Machine-learning estimates, not calculations

According to estimated r2SCAN+rVV10, the As₂Te₃(001) (C2/m)/Bi₂O₂S(021) (Pnnm) interface has a work of interfacial separation of 0.4 J m-2.
At the estimated r2SCAN+rVV10 level, the SiTe₂(0001) (P-3m1)/HfO₂(10-1) (P2₁/c) interface (remark: this method failed a lab check: work of separation) shows a work of interfacial separation of 0.4 J m-2.
At the estimated r2SCAN+rVV10 level, the VB(010) (Cmcm)/AgAlTe₂(103) (I-42d) interface (remark: this method failed a lab check: work of separation) shows a work of interfacial separation of 2.2 J m-2.
According to estimated r2SCAN+rVV10, Rh(111) on top of KCl(001) (remark: this method failed a lab check: a work of adhesion's change between two substrates) has a work of separation (WoS) of 0.5 J m-2.
According to estimated r2SCAN+rVV10, the Co₂MnGa(110) (Fm-3m)/Pt(111) (Fm-3m) interface has a work of interfacial separation of 4.7 J m-2.
At the estimated r2SCAN+rVV10 level, the Ca₃SnO(110) (Pm-3m)/CaWO₄(101) (I4₁/a) interface shows a work of interfacial separation of 0.9 J m-2.
At the estimated r2SCAN+rVV10 level, P-3m1 Sc2C(0001) on I4/mmm VNi3(001) shows a work of interfacial separation of 3.7 J m-2.
According to estimated r2SCAN+rVV10, the Ir₄Si₅(10-1) (P2₁/m)/RuAl(111) (Pm-3m) interface has a work of interfacial separation of 4.6 J m-2.